Estimates, from a fitted model

For each compound: ML-estimated static dielectric constant; ML-estimated Young's modulus E [GPa]
CsRbMnBr4 6.0, 15.7
Cs4CuAs6H8O22 6.0, 33.8
Cr2CdTe4 13.4, 56
Ba4Mg2Ta2Si4O19 11.2, 139
KLa3Zn4O9 19.5, 128
Ag2CaO2 13.5, 77
Ba2In0.98Sc0.02NbLa0.036O6.054 30.7, 208
Sr2Mn2F13 9.1, 63